Machine-learning estimates, not calculations

With ML-estimated r²SCAN+rVV10, we obtain for the interface between silver(001) and palladium monosilicide (011) (remark: this method has passed no lab check, and failed one on pairs that react) a work of separation W_sep of 2.19 J/m². With ML-estimated r²SCAN+rVV10, we obtain for P-62m Pt2Ge(10-11) on P213 RuSi(100) (remark: this method failed a lab check: work of separation) a work of separation W_sep of 3.37 J/m². With ML-estimated r²SCAN+rVV10, we obtain for Cmcm ZrTe5(010) on Fddd TiSi2(001) a work of separation W_sep of 0.86 J/m². With ML-estimated r²SCAN+rVV10, we obtain for tetragonal Ti5Se4(100) on zircon-type calcium chromate (101) (remark: this method failed a lab check: work of separation) a work of separation W_sep of 0.96 J/m². Calculations on orthorhombic tungsten ditelluride (001) on rock-salt niobium nitride (100) with ML-estimated r²SCAN+rVV10 yield a work of separation W_sep of 1.03 J/m². Calculations on CrB-type nickel monoboride (010) on hexagonal titanium diboride (10-12) with ML-estimated r²SCAN+rVV10 yield a work of separation W_sep of 3.82 J/m². Calculations on hexagonal neodymium(0001) on α-Co2Si(001) with ML-estimated r²SCAN+rVV10 yield a work of separation W_sep of 3.48 J/m². Calculations on corundum-type Mg4Nb2O9(0001) on B3 aluminum antimonide (111)B with ML-estimated r²SCAN+rVV10 yield a work of separation W_sep of 1.42 J/m². With ML-estimated r²SCAN+rVV10, we obtain for monoclinic molybdenum dioxide (010) on tetragonal Ba2ZnN2(001) (remark: this method failed a lab check: work of separation) a work of separation W_sep of 1.47 J/m². Calculations on orthorhombic titanium digermanide (001) on monoclinic zinc metavanadate (10-1) with ML-estimated r²SCAN+rVV10 (remark: this method failed a lab check: work of separation) yield a work of separation W_sep of 1.48 J/m². Calculations on orthorhombic CaAg(010) on rhombohedral iridium trifluoride (10-11) with ML-estimated r²SCAN+rVV10 (remark: this method failed a lab check: work of separation) yield a work of separation W_sep of 3.86 J/m². Calculations on Pm-3m TiIr3(110) on P63/mmc Ho(0001) with ML-estimated r²SCAN+rVV10 yield a work of separation W_sep of 4.82 J/m². With ML-estimated r²SCAN+rVV10, we obtain for half-Heusler ZrCoBi(110) on cubic Mg3NF3(100) a work of separation W_sep of 0.95 J/m². Calculations on columbite-type calcium metaniobate (100) on orthorhombic perovskite yttrium scandate (001) with ML-estimated r²SCAN+rVV10 yield a work of separation W_sep of 1.01 J/m². Calculations on tetragonal pentamolybdenum trisilicide (101) on hexagonal ruthenium(10-11) with ML-estimated r²SCAN+rVV10 yield a work of separation W_sep of 5.27 J/m². With ML-estimated r²SCAN+rVV10, we obtain for cubic magnesium aluminate (110) on rhombohedral sodium yttrium sulfide (10-14) a work of separation W_sep of 1.19 J/m². With ML-estimated r²SCAN+rVV10, we obtain for the interface between lanthanum(111) and barium tungstate (101) (remark: this method failed a lab check: a work of adhesion's change between two substrates) a work of separation W_sep of 0.86 J/m². Calculations on cubic FeNi3(111) on rhombohedral indium fluoride (01-12) with ML-estimated r²SCAN+rVV10 (remark: this method failed a lab check: work of separation) yield a work of separation W_sep of 1.04 J/m². Calculations on hexagonal nickel arsenide (10-10) on hexagonal Ti2AlC(0001) with ML-estimated r²SCAN+rVV10 yield a work of separation W_sep of 3.6 J/m². With ML-estimated r²SCAN+rVV10, we obtain for hexagonal SrAg5(0001) on rhombohedral cadmium chloride (0001) (remark: this method failed a lab check: work of separation) a work of separation W_sep of 0.4 J/m². Calculations on the interface between niobium(110) and TiO2-terminated strontium titanate (001) with ML-estimated r²SCAN+rVV10 (remark: this method failed a lab check: a work of adhesion's change between two substrates) yield a work of separation W_sep of 2.76 J/m². Calculations on cubic iridium(100) on γ-Ni(100) with ML-estimated r²SCAN+rVV10 yield a work of separation W_sep of 5.41 J/m². With ML-estimated r²SCAN+rVV10, we obtain for tetragonal barium orthoplumbate (110) on half-Heusler YNiSb(100) a work of separation W_sep of 2.41 J/m². Calculations on hexagonal Zr5Si3(0001) on hexagonal Sc5Si3(0001) with ML-estimated r²SCAN+rVV10 yield a work of separation W_sep of 3.67 J/m².